# Output of a DFT surrogate for known or invented materials (not simulated directly)

Compound	Symmetry	Case	Theory	Remark	Result
zirconium	P6₃/mmc, hexagonal	dilute Zn impurity	ML-DFT-r2SCAN	-	solution enthalpy referenced to the pure solute element -0.14 eV
ordered Ga₀.₂₅Al₀.₇₅N	Pmn2₁, orthorhombic	interstitial hydrogen (Hᵢ)	an ML model of the study of a defect (r²SCAN, against HSE06's band edges, with one trapped carrier's self-interaction removed)	further charges may be stable	formation energy of the defect with the Fermi level at mid-gap, under growth conditions that favour it 2.33 eV
glassy Ni₆₆Co₁₃Ta₁₂B₉	-	-	ML-DFT-r2SCAN	a learned potential made the glass; the modulus is about 15% above a fully relaxed glass's	Young's modulus 141 GPa
Fm-3m NiSi2(110) on P63/mmc BN(0001)	-	-	ML-r²SCAN+rVV10	this method failed a lab check	W_sep 0.34 J m-2